All results below come from a machine-learned surrogate that estimates what the named method would give; none is a calculation or measurement. Some random noise has been added.

Checked the estimated DFT-HSE06 binding energy (positive if they attract) (between neutral defects) for the complex formed by a strontium atom occupying a germanium lattice site and an interstitial niobium atom in zinc-blende SiGe (alloy with ordered site occupancy) and got 2.44 eV.
For a fluorine–scandium defect pair (F_i–Sc_W) in 2H-WSe2, estimated DFT-HSE06 gives the binding energy of the complex (neutral pair from neutral constituents, positive if bound) as 1.44 eV.
For SiO2 (100) (rutile structure) covered first with B at an areal density of 9.0 nm^-2 and then with Zn (0001) (remark: not checked against measurements), the estimated DFT-r2SCAN work of separation is about 0.2 J m⁻².
If you need the pair binding energy (neutral pair from neutral constituents, positive if bound) for a Ba–W defect pair (Ba_Ge–W_Ge) in zincblende Si0.5Ge0.5 (an ordered alloy), estimated DFT-HSE06 gives 1.15 eV.
The estimated DFT-HSE06 number for the E_bind (neutral pair from neutral constituents, positive if bound) of Y(Al)-Taᵢ in alpha-alumina (R3̄c) is 0.5 eV.
When the Au interstitial held at the vacancy-centred Zn3V cluster in diamond cubic silicon is treated with estimated DFT-HSE06, the trap binding energy (last interstitial only, all species neutral, positive if trapped) is 4.0 eV.
Estimated DFT-HSE06 puts the binding energy (positive if they attract) (between neutral defects) for the complex formed by silicon replacing arsenic and a gold interstitial defect in CuAu-I ordered InGaAs$_{2}$ (P-4m2, ordered alloy) at about 0.82 eV.
